# Estimates from a network trained on simulations

ML-r2SCAN run on monoclinic Rb2Se2O7(001) slab (space group No. 5) finished: ionization potential (IP) = 6.85 eV
ML-r²SCAN+rVV10 run on orthorhombic silicon(IV) sulfide(130) slab (space group No. 72) finished: ionization potential (IP) = 6.47 eV
ML-r2SCAN run on monoclinic tin(IV) oxide(101) slab (space group No. 12) finished: ionization potential (IP) = 7.62 eV
ML-r²SCAN+rVV10 run on KLaTe4 (space group P4/nbm), (001) surface finished: ionization potential (IP) = 1.69 eV
ML-r²SCAN+rVV10 run on orthorhombic CsAgS4(001) slab (space group No. 19) finished: ionization potential (IP) = 4.12 eV
ML-r2SCAN run on CsLiAl4Sb2Te4 (space group P1), (1-20) surface finished: ionization potential (IP) = 4.82 eV
ML-r2SCAN run on monoclinic Na4GaCo2Ge3O12Br(010) slab (space group No. 9) finished: ionization potential (IP) = 5.21 eV
ML-r²SCAN+D4 run on orthorhombic ScSbO3(001) slab (space group No. 62) finished: ionization potential (IP) = 5.44 eV
ML-r²SCAN+rVV10 run on monoclinic Ag2HgGeS4(010) slab (space group No. 7) finished: ionization potential (IP) = 5.95 eV
ML-r²SCAN+U run on cubic calcium manganese oxide(100) slab (space group No. 221) finished: ionization potential (IP) = 5.16 eV
ML-r²SCAN+rVV10 run on triclinic Cs3Np2Be3Cu3Te9(100) slab (space group No. 2) finished: ionization potential (IP) = 3.21 eV
ML-r2SCAN run on tetragonal Cs2SbH(100) slab (space group No. 107) finished: ionization potential (IP) = 2.41 eV
ML-r²SCAN+rVV10 run on tetragonal HoHf3Pb3Cl20F(001) slab (space group No. 99) (remark: 4f levels left out) finished: ionization potential (IP) = 7.92 eV
ML-r2SCAN run on orthorhombic PbFeF5(120) slab (space group No. 31) finished: ionization potential (IP) = 7.59 eV
ML-r2SCAN run on tetragonal LiYGaPN4(213) slab (space group No. 82) finished: ionization potential (IP) = 4.43 eV
ML-r2SCAN run on monoclinic Sr2ScPN4(10-1) slab (space group No. 4) finished: ionization potential (IP) = 2.44 eV
ML-r²SCAN+rVV10 run on orthorhombic RbCu2F3(010) slab (space group No. 63) finished: ionization potential (IP) = 3.70 eV
ML-r2SCAN run on BaSn(PO4)2 (space group C2/m), (11-2) surface finished: ionization potential (IP) = 7.42 eV
ML-r²SCAN+U+rVV10 run on rhombohedral SrZn(SeO4)2(0001) slab (space group No. 148) finished: ionization potential (IP) = 6.75 eV
ML-r2SCAN run on monoclinic C2Ge5N8(100) slab (space group No. 12) finished: ionization potential (IP) = 5.87 eV
ML-r²SCAN+rVV10 run on cubic Ba7Sr3Ge5(111) slab (space group No. 225) finished: ionization potential (IP) = 2.05 eV
ML-r²SCAN+rVV10 run on Ag2Cd7S8 (space group I-4m2), (116) surface finished: ionization potential (IP) = 5.90 eV
ML-r2SCAN run on monoclinic NaYMgTeO6(011) slab (space group No. 4) finished: ionization potential (IP) = 5.45 eV
ML-r2SCAN run on Ba2NdFeO6 (space group Fm-3m), (111) surface (remark: 4f levels left out) finished: ionization potential (IP) = 3.07 eV
ML-r²SCAN+rVV10 run on rhombohedral tricalcium divanadate(10-11) slab (space group No. 166) finished: ionization potential (IP) = 5.42 eV
ML-r²SCAN+rVV10 run on monoclinic sodium bismuth disulfide(10-1) slab (space group No. 14) finished: ionization potential (IP) = 4.99 eV
ML-r²SCAN+rVV10 run on rhombohedral Cd2PoCl2(0001) slab (space group No. 166) finished: ionization potential (IP) = 5.85 eV
ML-r²SCAN+rVV10 run on monoclinic ZrSnO4(111) slab (space group No. 13) finished: ionization potential (IP) = 7.19 eV
ML-r²SCAN+rVV10 run on triclinic C15H9Br2NO3(001) slab (space group No. 2) finished: ionization potential (IP) = 5.54 eV
ML-r2SCAN run on monoclinic Ag3Bi(PO4)2(111) slab (space group No. 12) finished: ionization potential (IP) = 5.66 eV
ML-r2SCAN run on Mg2ZnAs2 (space group Ibam), (010) surface finished: ionization potential (IP) = 4.31 eV
ML-r2SCAN run on BiSiP2Cl (space group Pca21), (100) surface finished: ionization potential (IP) = 5.97 eV